Within ML-r2SCAN, AsCd<sub>3</sub>Mg<sub>3</sub>Ni<sub>3</sub> [Pc] is found to have an unscreened plasma frequency of 3.79 eV.

an AsCd<sub>4</sub>P<sub>3</sub>(011) slab [P2<sub>1</sub>] was studied in ML-r2SCAN+rVV10, where its E<sub>vac</sub> − E<sub>VBM</sub> equals 4.69 eV.

Within ML-r2SCAN+rVV10, amorphous Ge50Sb11S22B17 (remark: a learned potential made the glass) is found to have a Young's modulus of elasticity of 61 GPa.

Within ML-r2SCAN+rVV10, the C(110) (diamond type)–Ce(001) interface (remark: this method failed a lab check) is found to have an interface separation energy of 4.71 J/m2.